According to ML-r2SCAN+rVV10, the strontium gallium bismuth selenide Sr2GaBiSe5 (Cmc21) (at 300 K) has a phonon thermal conductivity of 1.28 W/m·K. At the ML-r2SCAN+rVV10 level, the barium magnesium calcium sulfide BaMgCa2S4 (P2/m) (at 300 K) shows a phonon thermal conductivity of 2.23 W/m·K. At the ML-r²SCAN level, GaGeP (P3m1) (at 300 K) shows a phonon thermal conductivity of 48 W/m·K. According to ML-r2SCAN+rVV10, the sodium magnesium selenide Na2MgSe2 (Ibam) (at 300 K) has a phonon thermal conductivity of 1.26 W/m·K. According to ML-r²SCAN, Mn4P6N12S (I-43m) (at 300 K) has a phonon thermal conductivity of 22.9 W/m·K. At the ML-r2SCAN+rVV10 level, GaB2N3 (P-6m2) (at 300 K) shows a phonon thermal conductivity of 127 W/m·K. At the ML-r²SCAN level, Li8SiO6 (P63cm) (at 300 K) shows a phonon thermal conductivity of 8.5 W/m·K. At the ML-r²SCAN level, BaCaNi2O4 (Amm2) (at 300 K) shows a phonon thermal conductivity of 3.8 W/m·K. At the ML-r2SCAN+U level, RbCr3O5 (P21/m) (at 300 K) shows a phonon thermal conductivity of 13.2 W/m·K. According to ML-r2SCAN+rVV10, the yttrium potassium tin selenide Y3KSnSe7 (P63) (at 300 K) has a phonon thermal conductivity of 0.63 W/m·K. At the ML-r²SCAN level, MnAg2Sn5Te5S3 (P1) (at 300 K) shows a phonon thermal conductivity of 0.56 W/m·K. At the ML-r²SCAN level, the barium calcium oxide BaCa5O6 (C2/m) (at 300 K) shows a phonon thermal conductivity of 3.7 W/m·K. According to ML-r2SCAN+rVV10, CaSrTe4 (P4/nbm) (at 300 K) has a phonon thermal conductivity of 1.79 W/m·K. At the ML-r2SCAN+rVV10 level, K2Ba3Cu2Sb2S10 (C2/m) (at 300 K) shows a phonon thermal conductivity of 0.59 W/m·K. At the ML-r²SCAN level, the calcium zinc oxide Ca2ZnO3 (Pnma) (at 300 K) shows a phonon thermal conductivity of 5.1 W/m·K. According to ML-r2SCAN+U, Ga2NiO4 (P42/ncm) (at 300 K) has a phonon thermal conductivity of 28.6 W/m·K. According to ML-r²SCAN, the potassium gold oxide KAuO2 (Cmcm) (at 300 K) has a phonon thermal conductivity of 5.8 W/m·K. At the ML-r²SCAN level, the mercury zinc sulfide Hg2ZnS3 (Imm2) (at 300 K) shows a phonon thermal conductivity of 0.89 W/m·K. According to ML-r²SCAN, the samarium yttrium niobium oxide SmY3Nb4O16 (Pbcn) (at 300 K) has a phonon thermal conductivity of 3.21 W/m·K. According to ML-r2SCAN+rVV10, ordered SnTe0.5S0.5 (Pmn21) (at 300 K) has a phonon thermal conductivity of 1.22 W/m·K. At the ML-r2SCAN+rVV10 level, Sn2SeO (Pmn21) (at 300 K) shows a phonon thermal conductivity of 2.48 W/m·K. At the ML-r²SCAN level, BaIn2GeS6 (P1) (at 300 K) shows a phonon thermal conductivity of 0.65 W/m·K. At the ML-r2SCAN+U level, La4Y2Ti3Ni3Se12O6 (P21/c) (at 300 K) shows a phonon thermal conductivity of 1.71 W/m·K. According to ML-r²SCAN, the beryllium aluminum tin phosphide BeAl2SnP4 (I-4) (at 300 K) has a phonon thermal conductivity of 37 W/m·K.